* V2ZrN3 (P-62m), (22-41) surface: ML-r²SCAN surface energy 2.08 J/m²
* film of orthorhombic Gd3GaO6(110) on cubic Y3Al5O12(110): ML-r²SCAN+rVV10 with HSE06 band edges (remark: 4f levels left out) valence offset (film less substrate) 0.47 eV
* film of orthorhombic BaTiO3(010) on tetragonal CuGaS2(101), fit 2: ML-r²SCAN+rVV10 with HSE06 band edges valence offset (film less substrate) -2.50 eV
* Sr (Im-3), (111) surface: ML-r²SCAN+rVV10 work function 2.74 eV
* film of tetragonal SnO(001) on cubic HfO2(110): ML-r²SCAN+rVV10 with HSE06 band edges valence offset (film less substrate) 2.11 eV
* glassy Ge24Sb30Se10Te36: ML-r²SCAN+rVV10 (remark: a learned potential made the glass) formation energy 0.04 eV/atom
* film of rhombohedral GeSb2Te4(0001) on orthorhombic MoO3(100): ML-r²SCAN+rVV10 with HSE06 band edges valence offset (film less substrate) 3.09 eV
* Ba2Bi3Se4I2F8 (Ibca): ML-r²SCAN+rVV10 hole mass 1.34 m_e
* SnMnTe2 (R-3m): ML-r²SCAN plasma energy in r2SCAN 1.22 eV
* glassy Al57B6C20P17: ML-r²SCAN (remark: a learned potential made the glass; the modulus is about 15% above a fully relaxed glass's) Young's modulus 118 GPa
* Ga2TiSc (P4/mmm): ML-r²SCAN formation energy -0.56 eV per atom
* glassy Ta0.83Sn0.17O2.415: ML-r²SCAN+rVV10 (remark: a learned potential made the glass) density 7.40 g/cm³
* La4SiSb (P21/m): ML-r²SCAN predicted band gap 0.00 eV
* Pt8IrNi4Cu12Al2 (I4/mmm): ML-r²SCAN formation energy -0.24 eV per atom
* Ru(0001)–LiF(001) (rock salt type) interface: ML-r²SCAN+rVV10 with HSE06 band edges electron barrier 6.47 eV
* NiPdZn4 (C2/m): ML-r²SCAN predicted band gap 0.00 eV
* PuK7As3H2Br23 (P-1), (100) surface: ML-r²SCAN+rVV10 surface energy 0.18 J/m²
* cubic SrO(100)/rhombohedral RbLaSe2(0001) interface: ML-r²SCAN+rVV10 (remark: this method failed a lab check) work of separation 0.23 J/m²
* V9Nb2Si3C4 (Ia-3): ML-r²SCAN resistivity at 300 K 58 μΩ cm
* interface of Ca0.5Pb0.5Zr0.25Hf0.75O3 with La0.5Bi0.5Sc0.5Lu0.5O3, pseudomorphic on NdScO3(001): an ML model of a dielectric-dependent hybrid + spin-orbit coupling (remark: this method failed a lab check) hole barrier from the first layer into the second 0.18 eV
* VNa3O4 (Pmn21), (010) surface: ML-r²SCAN ionization potential 5.13 eV
* interface of β-Al0.25In0.25Ga1.5O3 with β-AlGaO3, pseudomorphic on β-Al0.75Ga1.25O3(001): an ML model of a dielectric-dependent hybrid + spin-orbit coupling (remark: this method failed a lab check) electron barrier from the first layer into the second 1.00 eV
* Hf3Mo2C3N2 (R-3m): ML-r²SCAN bulk modulus 293 GPa
* In2Cs4S5 (P-1), P_{S} defect: ML-HSE (remark: further charges may be stable) transition level above valence band (0/-1) 1.61 eV